Learned estimates of DFT results (not calculations)

amorphous As21Ga24Se42S13; ML-r2SCAN+rVV10 (remark: a learned potential made the glass); energy of formation -0.36 eV atom⁻¹
AlAs(110) with a PtSn overlayer; ML-DFT (r2SCAN); interfacial energy 0.78 J/m^2
P–Te–Se glass (26 at.% P, 48 at.% Te and 26 at.% Se); ML-r2SCAN+rVV10 (remark: a learned potential made the glass); elastic modulus (E) 17.6 GPa
bilayer GdI3; ML-r2SCAN+rVV10 (remark: this method failed a lab check); W<sub>sep</sub> 0.200 J/m^2
orthorhombic PtCu<sub>14</sub>Ga<sub>9</sub>Al<sub>14</sub> (Pmmn); ML-DFT (r2SCAN); shear modulus G 61 GPa
(101)-oriented orthorhombic Cu<sub>2</sub>BaSe<sub>2</sub> surface; ML-DFT (r2SCAN); E<sub>surf</sub> 0.52 J/m^2
Ra2SrGa2O6 (I4/mmm), La on Sr's site; ML-hybrid DFT (HSE06) (remark: further charges may be stable); (1+/0) donor level above the valence band 2.55 eV
monolayer WSi2N4 on Pt3Sn(111); ML-r2SCAN+rVV10; work of adhesion W<sub>adh</sub> for rigid separation 0.48 J/m^2
orthorhombic Ag<sub>2</sub>GaAl<sub>4</sub>Sb<sub>5</sub>P<sub>4</sub> (Imm2); ML-r2SCAN+rVV10; bulk modulus K 66 GPa
CaScIn6 (P4/mmm), (112) surface; ML-RPBE; RPBE adsorption energy of N 0.00 eV
orthorhombic Ba<sub>2</sub>BN<sub>2</sub>F (Pnma), point defect V<sub>B</sub><sup>0</sup>, boron chemical potential at its upper limit; ML-DFT (r2SCAN); ΔE<sub>f</sub> 4.58 eV
β-Al<sub>0.75</sub>Ga<sub>1.25</sub>O<sub>3</sub>/β-Al<sub>0.25</sub>In<sub>0.5</sub>Ga<sub>1.25</sub>O<sub>3</sub> heterojunction grown on β-AlIn<sub>0.5</sub>Ga<sub>0.5</sub>O<sub>3</sub>(010); an ML model of a dielectric-dependent hybrid + spin-orbit coupling (remark: this method failed a lab check); barrier height for electrons going from β-Al<sub>0.75</sub>Ga<sub>1.25</sub>O<sub>3</sub> to β-Al<sub>0.25</sub>In<sub>0.5</sub>Ga<sub>1.25</sub>O<sub>3</sub> -0.97 eV
Cc Cu2GeSe3(010) on R-3 MgTiO3(01-12), fit 2; ML-r2SCAN+rVV10 with HSE06 band edges; barrier height for holes going from Cu<sub>2</sub>GeSe<sub>3</sub> to MgTiO<sub>3</sub> 3.34 eV
triclinic WCaSrBaO<sub>6</sub> (P1); ML-DFT (r2SCAN); average lattice thermal conductivity κ<sub>L</sub> at 300 K without isotope scattering (Boltzmann transport equation, r2SCAN) 1.49 W/(m·K)
Mg-Si-O-N glass (cation ratio Mg:Si = 51:49, N/(N+O) = 0.3); ML-DFT (r2SCAN) (remark: a learned potential made the glass); ΔE<sub>f</sub> -2.33 eV atom⁻¹
Zn<sub>0.9375</sub>Cd<sub>0.0625</sub>S<sub>0.625</sub>Te<sub>0.375</sub>/In<sub>0.0625</sub>Al<sub>0.9375</sub>As<sub>0.75</sub>P<sub>0.25</sub> heterojunction grown on GaAs(110); ML-HSE06 + spin-orbit coupling (remark: this method failed a lab check); barrier height for holes going from Zn<sub>0.9375</sub>Cd<sub>0.0625</sub>S<sub>0.625</sub>Te<sub>0.375</sub> to In<sub>0.0625</sub>Al<sub>0.9375</sub>As<sub>0.75</sub>P<sub>0.25</sub> -0.03 eV
cubic AlCr<sub>6</sub>P (Pm-3); ML-DFT (r2SCAN); ω<sub>p</sub> 2.22 eV
(100)-oriented cubic ZnMnMg<sub>2</sub> surface (Fm-3m); ML-DFT (r2SCAN); E<sub>vac</sub> − E<sub>F</sub> 3.62 eV
YZrAu2 (Amm2), (100) surface; ML-RPBE; RPBE adsorption energy of S -2.81 eV
tetragonal Pb<sub>2</sub>FeSb (I4/mmm); ML-r2SCAN+rVV10; ΔE<sub>f</sub> 0.17 eV atom⁻¹
tantalum-tungsten-tellurium glass (30 at.% Ta, 20 at.% W and 50 at.% Te); ML-r2SCAN+rVV10 (remark: a learned potential made the glass); elastic modulus (E) 49.2 GPa
Si(100) with a CaAl<sub>2</sub> overlayer, with Al segregation; ML-r2SCAN with HSE06 band edges (remark: this method failed a lab check); n-type SBH 0.37 eV
tetragonal SnIrLa (P4/nmm); ML-r2SCAN+rVV10; ΔE<sub>f</sub> -0.76 eV atom⁻¹
triclinic Zn<sub>4</sub>GeTe<sub>11</sub>Se<sub>6</sub> (P1); ML-r2SCAN+rVV10; ΔE<sub>f</sub> -0.23 eV atom⁻¹
orthorhombic U<sub>2</sub>CsO<sub>6</sub> (Imma); ML-DFT (r2SCAN); static ε<sub>r</sub> 17.5
tetragonal Sn<sub>2</sub>TlBr<sub>5</sub> (I4/mcm); ML-DFT (r2SCAN); ΔE<sub>f</sub> -0.88 eV atom⁻¹
BAlS3 (Cm), (010) surface; ML-r2SCAN+rVV10; VBM depth below vacuum 6.30 eV
CuInP<sub>2</sub>Se<sub>6</sub> bilayer; ML-r2SCAN+rVV10 (remark: this method failed a lab check); W<sub>sep</sub> 0.277 J/m^2
(11-20)-oriented rhombohedral LiBS<sub>2</sub> surface (R3c); ML-DFT (r2SCAN); E<sub>surf</sub> 0.24 J/m^2
ZnGa<sub>2</sub>O<sub>4</sub>(001)–La(111) interface; ML-r2SCAN+rVV10 (remark: this method failed a lab check); ideal work of separation 2.38 J/m^2
beta-Mn-type Al<sub>2</sub>Mo<sub>3</sub>C, point defect V<sub>Al</sub><sup>0</sup>, aluminum chemical potential at its upper limit; ML-DFT (r2SCAN); ΔE<sub>f</sub> 1.63 eV
Ni2Cd3Ge (Fd-3m), Cd and Ge on each other's sites, charge: 0; ML-DFT (r2SCAN); antisite pair formation energy (nearby sites) 1.11 eV